According to ML-r2SCAN + spin-orbit coupling, BeAs2N4 (No. 67) has a VB spin splitting of 0.00 meV.
At the ML-r2SCAN + spin-orbit coupling level, barium platinum zirconium oxide (Ba2PtZrO6) (No. 14) shows a VB spin splitting of 0.00 meV.
At the ML-r2SCAN + spin-orbit coupling level, CaKPS4 (No. 11) shows a VB spin splitting of 0.00 meV.
According to ML-r2SCAN + spin-orbit coupling, K3YP2O8 (No. 164) has a VB spin splitting of 0.00 meV.
According to ML-r2SCAN + spin-orbit coupling, O24H16N2 (No. 39) has a VB spin splitting of 0.00 meV.
At the ML-r2SCAN + spin-orbit coupling level, Be2Si3H20Se6N8 (No. 29) shows a VB spin splitting of 2.40 meV.
At the ML-r2SCAN + spin-orbit coupling level, Be2NOF5 (P3) shows a VB spin splitting of 0.01 meV.
According to ML-r2SCAN + spin-orbit coupling, Ga2As2PbW3O16 (No. 4) has a VB spin splitting of 3.85 meV.
At the ML-r2SCAN + spin-orbit coupling level, C6H7Cl2N (No. 14) shows a VB spin splitting of 0.00 meV.
At the ML-r2SCAN + spin-orbit coupling level, cesium chromium oxide (Cs2CrO4) (No. 63) shows a VB spin splitting of 0.00 meV.
According to ML-r2SCAN + spin-orbit coupling, platinum ruthenium selenide (Pt15RuSe16) (No. 69) has a VB spin splitting of 0.00 meV.
At the ML-r2SCAN + spin-orbit coupling level, C30H30Sb6O4 (No. 2) shows a VB spin splitting of 0.00 meV.
According to ML-r2SCAN + spin-orbit coupling, sodium aluminum telluride (Na3AlTe3) (No. 14) has a VB spin splitting of 0.00 meV.
At the ML-r2SCAN + spin-orbit coupling level, Rb2UO2Se2 (R-3c) shows a VB spin splitting of 0.00 meV.
According to ML-r2SCAN + spin-orbit coupling, sodium strontium cerium oxide (Na2Sr3CeO6) (No. 12) has a VB spin splitting of 0.00 meV.
At the ML-r2SCAN + spin-orbit coupling level, calcium titanium niobium oxide (Ca4Ti3Nb2O15) (No. 15) shows a VB spin splitting of 0.00 meV.